None of the values below was calculated or measured; each is a machine-learned estimate of what the named method would yield. Some random noise has been added.

Using ML-estimated DFT-HSE06, we find that the binding energy of the complex (isolated defects minus complex) for neutral pair from neutral constituents for a Ba atom occupying a Si lattice site adjacent to Nb at an interstitial site in beta-N₄Si₃ is about 8.0 eV.
Based on ML-estimated DFT-HSE06, the binding energy of the complex (neutral pair from neutral constituents, positive = bound) for a pair made of Bi substituting for As and an Al interstitial in cubic AsGa is estimated at about 0.1 eV.
The relaxed separation energy per unit area for Cu (111) in contact with ZrN (110) across an interface containing S at a dose of 6.8e14 cm^-2 (remark: this method has passed no lab check, and failed one on pairs that react), according to ML-estimated r²SCAN+rVV10, is 1.6 J/m^2.
The ML-estimated DFT-r2SCAN prediction for the best-site segregation energy of the C-on-Si substitution at the Si (111) face beneath a layer of TiCr2 (remark: an idealized interface) is about -0.72 eV.
The ML-estimated DFT-HSE06 prediction for the binding energy (positive means attraction) for neutral pair from neutral constituents of a pair made of an O monovacancy and a Ba-for-Hf substitution in HZO (HfZrO$_4$) (Pc, an ordered alloy) is 6.72 eV.
If ML-estimated DFT-HSE06 is used for the Ru–Ru complex (Ruᵢ–Ru_Ge) in quartz-type GeO₂, the resulting binding energy (positive if they attract) (between neutral defects) is 4.3 eV.
For the vacancy–arsenic complex (v$_{\mathrm{Ti}}$–As$_{\mathrm{Ti}}$) in rutile TiO$_2$, the ML-estimated DFT-HSE06 binding energy of the complex (neutral pair from neutral constituents, energy released on pairing) is about 3.26 eV.
Density functional theory with ML-estimated DFT-HSE06 puts the trapping energy (energy released when the neutral cluster binds one more neutral interstitial) for an interstitial Zr atom added to a vacancy decorated with four As on adjacent substitutional sites in Si at 1.5 eV.
Note on the nickel–molybdenum complex (Ni<sub>Ge</sub>–Mo<sub>i</sub>) in rutile GeO<sub>2</sub>: association energy (energy released on pairing) for neutral pair from neutral constituents with ML-estimated DFT-HSE06 is 5.2 eV.
